Machine-learning estimates for known or invented materials:

Within ML-r2SCAN+D3, glassy Ge–Sb–Te–Se (25 at.% Ge, 26 at.% Sb, 12 at.% Te and 37 at.% Se) (remark: a learned potential made the glass) is found to have a formation energy of -0.07 eV/atom.
Within ML-r²SCAN, amorphous Si76Y24 oxynitride with 8% N (remark: a learned potential made the glass) is found to have a formation energy of -2.94 eV/atom.
Within ML-r²SCAN, glassy Y0.43Si0.41Mg0.16Ox (remark: a learned potential made the glass) is found to have a formation energy of -3.33 eV/atom.
amorphous Ge14S8Te78 was studied in ML-r2SCAN+D3 (remark: a learned potential made the glass), where its formation energy equals 0.07 eV/atom.